# Output of a DFT surrogate for materials that may not exist

F-terminated diamond (100) with a ScPd3 overlayer / ML-r2SCAN with HSE06 band edges (remark: this method failed a lab check) / E_c − E_F at the interface: 0.7 eV
cadmium telluride (001) with a rhodium germanide overlayer / ML-r2SCAN with HSE06 band edges (remark: this method failed a lab check) / E_c − E_F at the interface: 0.4 eV
Ga2AsSb (001) with a Hf4CuSi4 overlayer / ML-r2SCAN with HSE06 band edges (remark: this method failed a lab check) / E_c − E_F at the interface: 0.1 eV
silicon (111) with a PdSn4 overlayer, with Ti segregation / ML-r2SCAN with HSE06 band edges (remark: this method failed a lab check) / E_c − E_F at the interface: 0.5 eV
cadmium sulfide (000-1) with a Hf2Pd overlayer / ML-r2SCAN with HSE06 band edges (remark: this method failed a lab check) / E_c − E_F at the interface: 0.2 eV
Zr2Cu on AlGaN2(10-10) / ML-r2SCAN with HSE06 band edges (remark: this method failed a lab check) / E_c − E_F at the interface: 1.5 eV
F-terminated diamond (100) with a titanium monoantimonide overlayer / ML-r2SCAN with HSE06 band edges (remark: this method failed a lab check) / E_c − E_F at the interface: 0.8 eV
AlGaN2 (10-10) with an AgZn overlayer / ML-r2SCAN with HSE06 band edges (remark: this method failed a lab check) / E_c − E_F at the interface: 2.0 eV